Estimates, from a fitted model

# ML-estimated incompressibility [gigapascals]; ML-estimated Debye temperature θ_D [K]; ML-estimated average atomic volume [Å³]
cubic Dy4As3 (I-43d) | 86 255 24
La0.09Eu2.91SiO | 59 250 25
monoclinic Ag3F6Sc (P21/c) | 56 212 14.4
RbCuF3 | 48.5 303 14.4
CuH6C2S2O6 | 24.0 340 10.4
Al0.8In0.2N0.94 | 186 727 11.3
Co0.0445Al0.8455B2 | 176 877 8.6
SrSiWO6 | 95 414 13.1
CrAlO3 | 238 819 9.0
rhombohedral Cu0.96Fe0.04CS3 (R-3c) | 25.6 244 19.7
SrRbPO4 | 60 370 14.9
KBaAg6Hg2 | 43.6 152 24
LaTi2 | 59 211 24
magnesium azide | 32.8 390 13.3
InSe0.98Te0.02 | 31.9 172 29
Cu3Cl0.196O0.05F0.784 | 102 289 12.8